Predictions of a model fitted to DFT for real and hypothetical materials.

- La2Ge3Si in Imm2: ML-r2SCAN reflectance (λ = 450 nm) 49.5 %
- Sc₃WB₄ in Amm2: ML-r2SCAN reflectance (λ = 450 nm) 42.5 %
- Zr₂NbZn₂FePt₂ in P4/mmm: ML-r2SCAN reflectance (λ = 450 nm) 51.6 %
- La₈SbP₃Te₄ in R3̄m: ML-r²SCAN+rVV10 reflectance (λ = 450 nm) 31.2 %
- SnN₃ in Pmm2: ML-r²SCAN+rVV10 reflectance (λ = 450 nm) 25.5 %
- Mg₈In₂₁Sn₃₂Pd₃ in P6̄: ML-r2SCAN reflectance (λ = 450 nm) 75.2 %
- Pb₄La₂O in I4/mmm: ML-r²SCAN+rVV10 reflectance (λ = 450 nm) 52.5 %
- Cu5IrTe in P4/mmm: ML-r2SCAN reflectance (λ = 450 nm) 49.3 %
- LaGa₂B₂ in I4/mmm: ML-r2SCAN reflectance (λ = 450 nm) 53.3 %
- La₂Rh₆P in Fm3̄m: ML-r2SCAN reflectance (λ = 450 nm) 47.0 %
- HoZr₆N in P1̄: ML-r2SCAN reflectance (λ = 450 nm) 53.5 %
- Ti₂Si₃Sn₂Rh in P4/mbm: ML-r2SCAN reflectance (λ = 450 nm) 52.3 %
- Sc₅NbCo₄P₂ in Imm2: ML-r2SCAN reflectance (λ = 450 nm) 51.7 %
- Co₂Si in Cmcm: ML-r2SCAN reflectance (λ = 450 nm) 50.1 %
- Ag₃Sr₂Al₉ in Immm: ML-r2SCAN reflectance (λ = 450 nm) 65.6 %
- Pb₉SeS₃ in P1̄: ML-r²SCAN+rVV10 reflectance (λ = 450 nm) 51.2 %